Surrogate-model predictions for known or invented materials (not simulated directly)

[ML-PBEsol] Ca10Al2N7 [P-3m1]: formation enthalpy = -0.94 eV per atom